Estimated by a model fitted to DFT

monoclinic hafnia, complex of a sodium atom occupying a hafnium lattice site and a nitrogen atom occupying an oxygen lattice site (NaHf–NO) by ML-HSE -> binding energy E_b for N_O•••• + Na_Hf′ → (N_O–Na_Hf)••• (positive if bound) 3.33 eV